formula & symmetry & functional & estimated minimum direct band gap with spin-orbit coupling [eV] \\
\hline
CsRb2TlCl4 & P2/m, monoclinic & ML-r2SCAN+rVV10 & 4.26 \\
Li2Sb4As4Se7S6 & Cm, monoclinic & ML-r2SCAN meta-GGA & 1.22 \\
Mg2HgS3 & Cc, monoclinic & ML-HSE06 hybrid DFT & 2.84 \\
LaBiH2I4 & C2, monoclinic & ML-HSE06 hybrid DFT & 2.47 \\
Cu2MgSnTe4 & Pmn21 & ML-HSE06 hybrid DFT & 0.81 \\
Li5NbO5 & C2/c, monoclinic & ML-r2SCAN meta-GGA & 4.12 \\
SrB2Se4 & R-3, rhombohedral & ML-HSE06 hybrid DFT & 3.26 \\
LiK2TlBr4 & C2/c, monoclinic & ML-HSE06 hybrid DFT & 4.40 \\
In2SnS5 & Pbam, orthorhombic & ML-r2SCAN meta-GGA & 1.11 \\
Rb3N2F9 & P321 & ML-HSE06 hybrid DFT & 6.15 \\
KRb7Hg4S8 & R3, rhombohedral & ML-r2SCAN+rVV10 & 2.40 \\
Tl2PtO4Br2 & C2/m, monoclinic & ML-r2SCAN+rVV10 & 1.25 \\